Ca2InTaO6 (P21/c) was studied in ML-r2SCAN, where its elastic constant (C33) equals 282 GPa. Within ML-r2SCAN, CeNFe (No. 189) is found to have an elastic constant (C33) of 212 GPa. Within ML-r2SCAN+rVV10, C20H32Br9Ag3P4 (No. 1) is found to have an elastic constant (C33) of 23 GPa. Within ML-r2SCAN+rVV10, ZrSn2Se6 (No. 12) is found to have an elastic constant (C33) of 63 GPa. BaCu3NbO5 (No. 17) was studied in ML-r2SCAN and PBEsol+U, where its elastic constant (C33) equals 128 GPa. Within ML-r2SCAN, BaHPO4 (No. 1) is found to have an elastic constant (C33) of 102 GPa. Within ML-r2SCAN, GdCo2P2 (No. 139) is found to have an elastic constant (C33) of 219 GPa. BaFeLaO6 (No. 149) was studied in ML-r2SCAN+U, where its elastic constant (C33) equals 96 GPa. Zn2GaTaN4 (No. 82) was studied in ML-r2SCAN, where its elastic constant (C33) equals 236 GPa. Within ML-r2SCAN, Sr4In10Ga6Ag4Pt (No. 71) is found to have an elastic constant (C33) of 95 GPa. KHV2O6 (No. 14) was studied in ML-r2SCAN, where its elastic constant (C33) equals 56 GPa. Within ML-r2SCAN+rVV10, Ra(OH)Cl·2H2O (P4/nmm) is found to have an elastic constant (C33) of 54 GPa. Within ML-r2SCAN, CaYCd6 (Amm2) is found to have an elastic constant (C33) of 87 GPa. Er2Zr3V6Cd8Ni3 (No. 123) was studied in ML-r2SCAN, where its elastic constant (C33) equals 129 GPa. SrMg3P4H4O16 (No. 1) was studied in ML-r2SCAN, where its elastic constant (C33) equals 142 GPa. Pt2Mo3O8 (No. 186) was studied in ML-r2SCAN+U, where its elastic constant (C33) equals 230 GPa. Within ML-r2SCAN, Al5Ga10Ni4Pd8 (No. 160) is found to have an elastic constant (C33) of 216 GPa. CaHf4Rh5 (No. 123) was studied in ML-r2SCAN, where its elastic constant (C33) equals 192 GPa. Ba2LaMnN (P4/mmm) was studied in ML-r2SCAN+rVV10, where its elastic constant (C33) equals 87 GPa. selenium monosulfide (No. 152) was studied in ML-r2SCAN, where its elastic constant (C33) equals 55 GPa. Within ML-r2SCAN, Ca3DyMg4GeAu6 (No. 62) is found to have an elastic constant (C33) of 98 GPa. LaPdPtO6 (No. 163) was studied in ML-r2SCAN, where its elastic constant (C33) equals 161 GPa. Within ML-r2SCAN+rVV10, Ho6NiSb4Te2Se5 (No. 164) is found to have an elastic constant (C33) of 72 GPa. Within ML-r2SCAN, Sr3Al4Ge4 (No. 12) is found to have an elastic constant (C33) of 99 GPa. Mg6Zr3Ti2Al5Ru4 (No. 38) was studied in ML-r2SCAN, where its elastic constant (C33) equals 179 GPa. Within ML-r2SCAN, Ba3ZnSn3 (No. 12) is found to have an elastic constant (C33) of 64 GPa. HfRh4Mg2Ga (No. 123) was studied in ML-r2SCAN, where its elastic constant (C33) equals 274 GPa. Within ML-r2SCAN, La2MgRu (No. 115) is found to have an elastic constant (C33) of 65 GPa. Zr2Ti2Ca (No. 139) was studied in ML-r2SCAN, where its elastic constant (C33) equals 91 GPa. La6BiP3S2 (No. 12) was studied in ML-r2SCAN, where its elastic constant (C33) equals 116 GPa. Within ML-r2SCAN, NdP2 (No. 14) is found to have an elastic constant (C33) of 151 GPa. C24H24N6O8W2Zn (No. 2) was studied in ML-r2SCAN+rVV10, where its elastic constant (C33) equals 31 GPa.